Values estimated by a neural network for known or invented materials (not first-principles results).

Calculations on Au4Ti2Sb3 [P-3m1, trigonal] with ML-r²SCAN yield a max. plasma freq. of 3.35 eV.

Calculations on BaCa9Al2 [I41/amd] with ML-r²SCAN yield a max. plasma freq. of 1.61 eV.

With ML-r²SCAN, we obtain for GaNiLa [P2_1/c, monoclinic] a max. plasma freq. of 2.54 eV.

With ML-r²SCAN, we obtain for MnYbSi [P-42m, tetragonal] a max. plasma freq. of 1.17 eV.

Calculations on RhPtCo4MgLa [Fmm2, orthorhombic] with ML-r²SCAN yield a max. plasma freq. of 3.37 eV.

Calculations on Rh4Ga9Zn3Sc24 [P-3, trigonal] with ML-r²SCAN yield a max. plasma freq. of 1.48 eV.

With ML-r²SCAN, we obtain for Ag3MgSr3 [C2/m, monoclinic] a max. plasma freq. of 3.50 eV.

With ML-r²SCAN, we obtain for ZrRh2Te [C2/c, monoclinic] a max. plasma freq. of 3.07 eV.

Calculations on VMo14Cr [P4/mmm] with ML-r²SCAN yield a max. plasma freq. of 6.77 eV.

With ML-r²SCAN, we obtain for AuAgHf2 [Pmma, orthorhombic] a max. plasma freq. of 4.43 eV.

Calculations on HfZr3Zn2 [P4/mmm] with ML-r²SCAN yield a max. plasma freq. of 3.83 eV.

With ML-r²SCAN, we obtain for Al2IrRh [P4/mmm, tetragonal] a max. plasma freq. of 4.62 eV.

Calculations on Nb2Mn3Ir [C2/m] with ML-r²SCAN yield a max. plasma freq. of 2.05 eV.

With ML-r²SCAN, we obtain for Al3ScY [I4mm, tetragonal] a max. plasma freq. of 4.03 eV.

Calculations on InZr2Sb3 [P-4m2, tetragonal] with ML-r²SCAN yield a max. plasma freq. of 4.29 eV.

With ML-r²SCAN, we obtain for Ir2TiMo [I4/mmm, tetragonal] a max. plasma freq. of 6.55 eV.

Calculations on Ru2GeTe [Pmc21] with ML-r2SCAN+rVV10 yield a max. plasma freq. of 3.06 eV.

Calculations on Al4Pt15Hf [P4/mmm, tetragonal] with ML-r²SCAN yield a max. plasma freq. of 3.94 eV.

With ML-r2SCAN+rVV10, we obtain for CuY8Te4Se3 [R-3m, rhombohedral] a max. plasma freq. of 2.71 eV.

With ML-r²SCAN, we obtain for Cu24Fe3In3Cr4Si2 [Fmmm, orthorhombic] a max. plasma freq. of 3.87 eV.

With ML-r²SCAN, we obtain for Ti5Ir [C2/m] a max. plasma freq. of 3.61 eV.

With ML-r²SCAN, we obtain for In2Ni2Ca2Ba [R-3m, rhombohedral] a max. plasma freq. of 3.58 eV.

Calculations on Sc11In4Al9 [Cmmm] with ML-r²SCAN yield a max. plasma freq. of 3.02 eV.

Calculations on AgNi8Zr3 [R3m, rhombohedral] with ML-r²SCAN yield a max. plasma freq. of 2.47 eV.

Calculations on Ta3IrSn3Ge2 [P-62m] with ML-r²SCAN yield a max. plasma freq. of 3.23 eV.

Calculations on Ge6As2P3Se [C2/m, monoclinic] with ML-r²SCAN yield a max. plasma freq. of 4.75 eV.

With ML-r²SCAN, we obtain for PdRhBaSi2 [I-4m2, tetragonal] a max. plasma freq. of 4.67 eV.

With ML-r²SCAN, we obtain for FeCeH5 [Immm, orthorhombic] a max. plasma freq. of 1.51 eV.

Calculations on Rh5ScGe [P4/mmm, tetragonal] with ML-r²SCAN yield a max. plasma freq. of 4.99 eV.

With ML-r²SCAN, we obtain for Ga4Rh5Y [P4/mmm, tetragonal] a max. plasma freq. of 4.35 eV.

Calculations on Lu2La4TeAs2S3 [C2/m, monoclinic] with ML-r²SCAN yield a max. plasma freq. of 3.68 eV.

Calculations on Sr4Zn3Cu2Rh3S6 [I4/mmm] with ML-r²SCAN yield a max. plasma freq. of 3.60 eV.